# Predictions of a model fitted to DFT for real and hypothetical materials

We ran ML-r²SCAN on Ni3PtZr2 (R-3m, #166) and found that its minimum unscreened plasma frequency is 3.13 eV. We ran ML-r²SCAN on Ni2FeNb (I4/mmm, #139) and found that its minimum unscreened plasma frequency is 3.94 eV. When Rh2Ru2La3Ge4 (Immm, #71) is calculated with ML-r²SCAN, the minimum unscreened plasma frequency is 2.06 eV. We ran ML-r²SCAN on Ni4CaBaSi2 (P-6m2, #187) and found that its minimum unscreened plasma frequency is 1.31 eV. We ran ML-r²SCAN on Sr14La2Zn21Sn32B3Ir8 (Pm, #6) and found that its minimum unscreened plasma frequency is 1.52 eV. When RhGa3Al7Sr3 (R3, #146) is calculated with ML-r²SCAN, the minimum unscreened plasma frequency is 2.59 eV. We ran ML-r²SCAN on RhCu2CaSi (P4/nmm, #129) and found that its minimum unscreened plasma frequency is 4.09 eV. When Ni20Co7Fe7Ca7 (Ccce, #68) is calculated with ML-r²SCAN, the minimum unscreened plasma frequency is 2.77 eV.